Q: What does ML-DFT (r2SCAN) give for Pt2Rh3Ir4 (space group C2/m)?
A: The E_form (SOC) is 0.0 eV/atom.